GaSb/Zn0.375Cd0.125Mg0.5Se heterojunction grown on InAs0.6875Sb0.3125(001) / ML-HSE06 with spin–orbit coupling (remark: this method failed a lab check) / valence band offset (GaSb relative to Zn0.375Cd0.125Mg0.5Se) 1.69 eV
film of In on GaP (110) / ML-r2SCAN / energy per unit interface area 0.46 J/m2
trigonal K4Ra3Sr4Cd2O13 (P31m, #157), fluorine atom occupying an oxygen lattice site, growth conditions giving the lowest defect formation energy / ML-r2SCAN with HSE06 band edges (remark: further charges may be stable) / formation energy for EF in the middle of the band gap 0.38 eV
monolayer SnS contacted by Zn (0001) / ML-r2SCAN+rVV10 with HSE06 band edges (remark: this method failed a lab check) / electron Schottky barrier 0.89 eV
Rh (Fm-3m), dilute Mg solute / ML-r2SCAN / solution energy relative to the elemental solute -0.83 eV
orthorhombic CaMn2In intermetallic (Cmcm, #63) / ML-r2SCAN / incompressibility 47.4 GPa
tetragonal BaTiO3 (210)/HfPdSn (110) junction / ML-r2SCAN+rVV10 (remark: this method failed a lab check) / work of separation 1.99 J/m2
orthorhombic Mg2Zn2Cu2Au5S5 (Pbam, #55) / ML-r2SCAN / estimated band-gap energy 0.00 eV
Mg (0001) on CaWO4 (001) / ML-r2SCAN+rVV10 with HSE06 band edges / electron Schottky barrier 0.65 eV
hexagonal zirconium nickel telluride (ZrNi4Te) (P6/mmm, #191) / ML-r2SCAN / estimated band-gap energy 0.00 eV
LaCu3 (P63/mmc) / ML-r2SCAN / G 21.2 GPa
BaSrCu2S3 (I4mm), (100) surface / ML-RPBE / energy of oxygen adsorption with the revised Perdew–Burke–Ernzerhof (RPBE) functional 1.13 eV
orthorhombic PdS2 (palladium disulfide) (Pmma, #51) / ML-r2SCAN+rVV10 / estimated band-gap energy 0.10 eV
triclinic C13H11NO3S (P-1, #2) / ML-r2SCAN+rVV10 / electron effective mass m* 7.3 m_e
monolayer BiOCl on Au(110) / ML-r2SCAN+rVV10 with HSE06 band edges (remark: this method failed a lab check) / electron Schottky barrier -0.09 eV
trigonal Mg2AlCoRu3O12 (P-3c1, #165), absolute temperature 300 K / ML-r2SCAN / phonon thermal conductivity of the isotopically pure crystal 8.7 W m-1 K-1